TlHgH10C12N4Cl4 [P-1]
functional: ML-r2SCAN+rVV10
effective mass of electrons: 3.8 m0

Ra5Sb2O2 [Ima2]
functional: ML-HSE06 with spin-orbit coupling where it matters, over all directions
effective mass of electrons: 0.28 m0

HfMg2Ge5Se12 [Pc]
functional: ML-r2SCAN, without spin-orbit coupling, over all directions
effective mass of electrons: 0.60 m0

BiZnS(PS4) [Fddd]
functional: ML-r2SCAN+U
effective mass of electrons: 0.72 m0

Sr3Be15Te6As16 [P1]
functional: ML-r2SCAN+rVV10
effective mass of electrons: 0.54 m0

BiAgSrS3 [P21/m]
functional: ML-r2SCAN+rVV10
effective mass of electrons: 0.42 m0

Ti3Cd2O8 [C2/m]
functional: ML-r2SCAN
effective mass of electrons: 1.81 m0

C9H14Br2O2 [P-1]
functional: ML-r2SCAN
effective mass of electrons: 6.2 m0